Estimated by a model fitted to DFT

According to ML-estimated HSE06, a complex of a F_C substitution and interstitial potassium in 4H-SiC [P63mc] has a fixed-charge binding energy (q = +1) of 1.24 eV.
At the ML-predicted HSE06 level, the O interstitial as a nearest neighbour of one Ni atom in an interstitial position in polar orthorhombic HfO2 shows a fixed-charge binding energy for Ni_i(+3) + O_i(0) → Ni_i–O_i(+3) of 0.34 eV.
According to ML-HSE06, the Al_Ce-V_Ce complex in ceria (CeO2) [Fm-3m] has a binding energy of the pair in charge state -5 of 0.29 eV.
According to estimated HSE06, Al on Si's site next to Te on O's site in hafnon, HfSiO4 has an energy lowering upon pairing, Al_Si(-1) + Te_O(+2) → Al_Si–Te_O(+1) of 1.62 eV.
According to ML-HSE06, the Ni_i defect directly beside the N vacancy in wurtzite AlN [P63mc] (remark: shallow levels aren't counted) has a ε(+2/+1) referenced to the valence band edge of 1.84 eV.
At the ML-estimated HSE06 level, a nearest-neighbor pair of a N atom at an interstitial site and Zn in place of one Ga atom in β-Ga2O3 shows a binding energy at E_F = the host's own trapped hole's level of 0.37 eV.
At the ML-predicted HSE06 level, a Te atom occupying an O site next to an extra, interstitial O atom in α-quartz SiO2 (remark: shallow levels aren't counted) shows a thermodynamic +1/0 level above the valence band of 2.45 eV.
According to surrogate HSE06, Cl on O's site next to interstitial Cu in α-Al2O3 [R-3c] has a defect-pair binding energy for Cl_O(+1) + Cu_i(+3) → Cl_O–Cu_i(+4) of -0.77 eV.
According to ML-estimated HSE06, Li occupying one Ga site directly beside a vacancy left by a missing In atom in CuAu-type InGaAs2 (an ordered alloy) has a binding energy (positive if they attract) (Li_Ga(0) + v_In(0) → Li_Ga–v_In(0)) of 1.12 eV.
According to ML-estimated HSE06, a complex of the Zr_i defect and an interstitial O atom at nearest-neighbour separation in HfZrO4 [Pc] (an ordered alloy) has a binding energy of the complex formed via O_i(-2) + Zr_i(-1) → O_i–Zr_i(-3) of 0.39 eV.
At the ML-HSE06 level, a complex of substitutional Sc on the In sublattice and a Mn atom at an interstitial site in zinc-blende InP [F-43m] shows a fixed-charge binding energy (q = +1) of 0.22 eV.
According to ML-predicted HSE06, interstitial F next to a Li_i interstitial in diamond-cubic Ge [Fd-3m] has a complex binding energy for total charge 0 of 0.55 eV.